# Estimates from a network trained on simulations for materials that may not exist (not simulated directly)

junction between Bi0.5La0.5ScO3 and PbGe0.5Ti0.5O3, pseudomorphic on LSAT(001) by an ML model of a dielectric-dependent hybrid + spin-orbit coupling (remark: this method failed a lab check) -> hole barrier from the first layer into the second 0.1 eV
PtGe/Ga2AsSb(110) by ML-r2SCAN with HSE06 band edges (remark: this method failed a lab check) -> electron barrier 0.2 eV
magnesium titanium oxide Mg6TiO8 (space group #225), F on the O site (F_O) by ML-hybrid DFT (HSE06) (remark: further charges may be stable) -> transition level above valence band (+1/0) 4.5 eV
barium yttrium oxide BaYO4 (space group #88) by ML-PBEsol+U -> static dielectric constant 15